These calculated values have been blurred a little, so none is exact

1. bixbyite In2O3 [Ia-3], Zr on In's site next to interstitial O: approximate hybrid DFT (HSE06) (+/-) charge transition level above the VBM 2.31 eV
2. alpha-beryllium monoxide, H interstitial defect adjacent to a Be monovacancy (H_i–V_Be): approximate hybrid DFT (HSE06) acceptor ionization energy (0/-) 1.69 eV
3. alpha-calcium difluoride, Ca-site Y (Y_Ca): approximate hybrid DFT (HSE06) (remark: the host may rearrange around Y_Ca(-1)) (+/-) charge transition level above the VBM 8.65 eV
4. wurtzite gallium mononitride, Ga-site Mn adjacent to Ga-site Li (Mn_Ga–Li_Ga): approximate hybrid DFT (HSE06) acceptor ionization energy (0/-) 0.62 eV